In place of calculations or measurements, all entries below give a machine-learned model's estimate of what the named method would yield. Some random noise has been added.

For the interface between TiN(001) and VB(111) containing an amount of Mg equivalent to 0.29 ML (remark: this method has passed no lab check, and failed one on pairs that react), the surrogate r²SCAN+rVV10 work of separation (relaxed, with the impurity staying on whichever surface gives the lower energy) is 1.6 J/m2.
For the relaxed film-substrate work of separation for a film of Ru(0001) on TaB(111) with S at a dose of 1.1e15 cm^-2 at the interface (remark: this method has passed no lab check, and failed one on pairs that react), the surrogate r²SCAN+rVV10 value is 2.2 J/m2.
For MgGa2O4(001) coated with Ni(001), with 3/4 ML of Zr at the boundary (remark: this method failed a lab check: a work of adhesion's change between two substrates), surrogate r²SCAN+rVV10 gives the relaxed interfacial work of separation as 2.06 J/m2.
We report the surrogate r²SCAN+rVV10 relaxed interfacial work of separation for a layer of Rh(001) on a substrate of polar orthorhombic hafnia-structured HfO2(100) with 6.9e14 H atoms per square centimetre sandwiched between them (remark: this method failed a lab check: a work of adhesion's change between two substrates) as 1.50 J/m2.
Within the surrogate r²SCAN+rVV10 approximation, the work of separation for the Ru(0001)/B-terminated ZrB2(0001) boundary decorated with B at an areal density of 9.0 nm^-2 (remark: this method has passed no lab check, and failed one on pairs that react) takes the value about 4.59 J/m2.
Our surrogate r²SCAN+rVV10 estimate of the interfacial work of separation (both surfaces relaxed, impurity retained by the one that binds it more strongly) for an interface holding 1.1e15 atoms/cm² of F between Ce(111) and Sr-terminated SrHfO3(101) (remark: this method failed a lab check: a work of adhesion's change between two substrates) is about 1.3 J/m2.
In the surrogate r²SCAN description of a layer of Pd(111) on a substrate of α-cristobalite-structured SiO2(101) with B at a dose of 8.6e14 cm^-2 sandwiched between them (remark: not checked against measurements), the interfacial work of separation (both surfaces relaxed, impurity retained by the one that binds it more strongly) is 0.0 J/m2.
For an interface holding 3.7e14 atoms/cm² of C between Bi(0001) and AlN(10-10) (remark: not checked against measurements), the surrogate r²SCAN relaxed separation work (lower of the values for leaving the impurity on the film or on the substrate) is 0.4 J/m2.
Next is the Cr(110)/rock salt-structured TaN(110) interface after the addition of 6.1 atoms of F per square nanometre (remark: this method has passed no lab check, and failed one on pairs that react), where surrogate r²SCAN+rVV10 puts the work of separation at 1.2 J/m2.
In the case of Ag(111) deposited over an amount of N equivalent to 0.55 ML on TiN(110) (remark: not checked against measurements), the film-substrate work of separation (including relaxation, with the impurity remaining on the surface where it is more stable) from surrogate r²SCAN is 1.1 J/m2.
Checked the surrogate r²SCAN+rVV10 relaxed film-substrate work of separation for Bi(0001) deposited over 4.5 atoms of Cr per square nanometre on YVO4(100) (remark: this method failed a lab check: a work of adhesion's change between two substrates) and got about 0.8 J/m2.
[surrogate r²SCAN] The separation energy per unit area (after relaxation, impurity kept on the side that minimizes the energy) for Pd(111) deposited over 7.1e14 C atoms per square centimetre on Mo2C(101) (remark: not checked against measurements) is 2.1 J/m2.
